Task: estimate the ML-DFT-r2SCAN result for Zn solute in Au at 650 K.
Answer: free energy of segregation to grain boundaries -0.19 eV

Task: estimate the ML-DFT-r2SCAN result for Na solute in Ag at 750 K.
Answer: free energy of segregation to grain boundaries -0.24 eV